# Learned estimates of DFT results for real and hypothetical materials (not calculations)

Within ML-DFT-HSE06, CrScAg2O4 (No. 164) is found to have an estimated energy gap of 2.97 eV. Zr3Rh2Au (P4/mmm) was studied in ML-DFT-HSE06, where its estimated energy gap equals 0.00 eV. MgLi2OF2 (No. 9) was studied in an ML model of an optimally tuned hybrid with spin-orbit coupling, where its estimated energy gap equals 8.76 eV. ZrCs3F7 (No. 115) was studied in ML-DFT-HSE06, where its estimated energy gap equals 7.95 eV. Ca2Si2SbP3 (No. 35) was studied in ML-DFT-HSE06, where its estimated energy gap equals 0.81 eV. BeSiS3 (No. 20) was studied in ML-DD-r2SCANH with spin-orbit coupling, where its estimated energy gap equals 4.25 eV. Within ML-DFT-HSE06, YLa2Ca3Te6 (No. 12) is found to have an estimated energy gap of 0.00 eV. Within ML-DFT-HSE06, UDy3O7 (No. 139) (remark: 4f levels left out) is found to have an estimated energy gap of 3.12 eV. Sc4Al2O9 (P21/c) was studied in ML-DD-r2SCANH with spin-orbit coupling, where its estimated energy gap equals 7.49 eV. AuAgTeSe3 (No. 11) was studied in ML-DFT-HSE06, where its estimated energy gap equals 0.04 eV. V2YP6 (No. 2) was studied in ML-DFT-HSE06, where its estimated energy gap equals 0.32 eV. Within ML-DFT-HSE06, RhCuZr5Ba4O15 (No. 14) is found to have an estimated energy gap of 2.42 eV.